Task: estimate the ML-DFT (r2SCAN) result for Ni₃IrNb₄ [#123].
Answer: phonon-limited resistivity at 300 K 23 μΩ cm

Task: estimate the ML-DFT (r2SCAN) result for Sr₈N₇ [#225].
Answer: phonon-limited resistivity at 300 K 166 μΩ cm

Task: estimate the ML-DFT (PBEsol) result for YAg₂Pd₂Au₂ [#173].
Answer: phonon-limited resistivity at 300 K 10 μΩ cm

Task: estimate the ML-DFT (r2SCAN) result for Ca₆Ge₅N₂ [#59].
Answer: phonon-limited resistivity at 300 K 59 μΩ cm

Task: estimate the ML-DFT (r2SCAN) result for Zr₂PaSi₂ [#129].
Answer: phonon-limited resistivity at 300 K 57 μΩ cm

Q: What does ML-DFT (r2SCAN) give for Fe₅Te₈ [#12]?
A: The phonon-limited resistivity at 300 K is 129 μΩ cm.

Q: What does ML-DFT (PBEsol) give for Ru₂MnSi [#225]?
A: The phonon-limited resistivity at 300 K is 38 μΩ cm.

Task: estimate the ML-DFT (r2SCAN) result for Y₂S₂Al [#71].
Answer: phonon-limited resistivity at 300 K 33 μΩ cm

Task: estimate the ML-DFT (r2SCAN) result for Y₂AuGa₃ [#69].
Answer: phonon-limited resistivity at 300 K 38 μΩ cm

Task: estimate the ML-PBEsol + SOC result for Cr2Ir3C [P63mc].
Answer: phonon-limited resistivity at 300 K 34 μΩ cm

Q: What does ML-DFT (r2SCAN) give for V3Rh3Pd2 [Immm]?
A: The phonon-limited resistivity at 300 K is 39 μΩ cm.

Q: What does ML-DFT (r2SCAN) give for Ti₃Mn₂Nb₄VN₁₁ [#8]?
A: The phonon-limited resistivity at 300 K is 95 μΩ cm.

Q: What does ML-DFT (r2SCAN) give for Y₄Sb₃Se [#1]?
A: The phonon-limited resistivity at 300 K is 26 μΩ cm.

Task: estimate the ML-DFT (r2SCAN) result for Al₃GaFe₄Ag₂Pt₆ [#115].
Answer: phonon-limited resistivity at 300 K 17 μΩ cm

Task: estimate the ML-DFT (r2SCAN) result for Y₁₃C₆₇ [#1].
Answer: phonon-limited resistivity at 300 K 31 μΩ cm

Task: estimate the ML-DFT (PBEsol) result for LaMn₂Ge₂ [#139].
Answer: phonon-limited resistivity at 300 K 127 μΩ cm